Estimated by a model fitted to DFT

| formula | theory | remark | work of separation [J/m²] |
|---|---|---|---|
| β-Ta2N(11-2-1)/CsCl-type PrHg(111) | ML-r2SCAN+rVV10 | - | 2.5 |
| film of Pd(111) on MoSi-terminated Mo3Si(001) (A15 structure) | ML-r2SCAN+rVV10 | this method has passed no lab check, and failed one on pairs that react | 4.56 |
| Cmcm ScGe2(021) on P63/mmc Mg(0001) | ML-r2SCAN+rVV10 | - | 1.71 |
| hexagonal Co(0001)/chalcopyrite MgGeP2(110) | ML-r2SCAN+rVV10 | this method failed a lab check: work of separation | 2.52 |
| pyrite-type PdSb2(100)/hexagonal PtSn(10-11) | ML-r2SCAN+rVV10 | - | 1.81 |
| tetragonal WSi2(001)/rhombohedral CdCl2(0001) | ML-r2SCAN+rVV10 | this method failed a lab check: work of separation | 0.25 |
| trigonal IrGe4(10-11)/tetragonal CuAu(001) | ML-r2SCAN+rVV10 | - | 2.65 |
| chalcopyrite CuAlTe2(110)/cubic SrF2(110) | ML-r2SCAN+rVV10 | - | 0.75 |
| rhombohedral PdCoO2(0001)/orthorhombic Pd3S(111) | ML-r2SCAN+rVV10 | - | 3.3 |
| orthorhombic RuB2(100)/fcc Rh(111) | ML-r2SCAN+rVV10 | - | 4.62 |
| monoclinic Te2O5(001)/cubic Li3Sb(111) | ML-r2SCAN+rVV10 | - | 1.29 |
| cubic LaPt2(110)/fluorite ThO2(110) | ML-r2SCAN+rVV10 | this method failed a lab check: work of separation | 1.54 |
| rhombohedral Ni3Se2(01-12)/tetragonal Mn2Au(110) | ML-r2SCAN+rVV10 | - | 1.72 |
| Cmcm Zr3AlN(021) on F-43m InP(110) | ML-r2SCAN+rVV10 | this method failed a lab check: work of separation | 2.52 |
| I41/amd YSi2(001) on Pnnm InS(100) | ML-r2SCAN+rVV10 | this method failed a lab check: work of separation | 0.5 |
| tetragonal TaO2(100)/monoclinic ScAl3N4(010) [wurtzite (11-20)] | ML-r2SCAN+rVV10 | this method failed a lab check: work of separation | 1.84 |